Properties predicted by machine learning for real and hypothetical materials (not calculations).

Ca7Y2Br3O8 [P-1, triclinic] by ML-r2SCAN+rVV10 => direction-averaged coefficient of linear thermal expansion (CLTE) at room temperature 13 10⁻⁶/K
Y3Bi2Se [Pma2, orthorhombic] by ML-r2SCAN, quasi-harmonic to first order => mean linear thermal expansion coefficient at room temperature from r2SCAN 12 10⁻⁶/K
Co3Ag [C2/m] by ML-r2SCAN, quasi-harmonic to first order => mean linear thermal expansion coefficient at room temperature from r2SCAN 14 10⁻⁶/K
CuSi [Pnma, orthorhombic] by ML-r2SCAN, quasi-harmonic to first order => mean linear thermal expansion coefficient at room temperature from r2SCAN 13 10⁻⁶/K
Pu2InP [P63/m, hexagonal] by ML-r2SCAN, quasi-harmonic to first order => mean linear thermal expansion coefficient at room temperature from r2SCAN 14 10⁻⁶/K
LaGaSnSO3 [P1, triclinic] by ML-r2SCAN+rVV10 => direction-averaged coefficient of linear thermal expansion (CLTE) at room temperature 9 10⁻⁶/K
thortveitite-type Tm2Si2O7 by ML-r2SCAN, quasi-harmonic to first order => mean linear thermal expansion coefficient at room temperature from r2SCAN 2 10⁻⁶/K
zircon-type GdAsO4 by ML-r2SCAN, quasi-harmonic to first order => mean linear thermal expansion coefficient at room temperature from r2SCAN 4 10⁻⁶/K
CaFeCoC2 [I-4m2, tetragonal] by ML-r²SCAN => direction-averaged coefficient of linear thermal expansion (CLTE) at room temperature 8 10⁻⁶/K
AuScS2 [Pnma, orthorhombic] by ML-r2SCAN+rVV10 => direction-averaged coefficient of linear thermal expansion (CLTE) at room temperature 8 10⁻⁶/K
Bi2Si3O9 [P63/m, hexagonal] by ML-r²SCAN => direction-averaged coefficient of linear thermal expansion (CLTE) at room temperature 5 10⁻⁶/K
Ag3Ga6Al [P-3m1, trigonal] by ML-r2SCAN, quasi-harmonic to first order => mean linear thermal expansion coefficient at room temperature from r2SCAN 21 10⁻⁶/K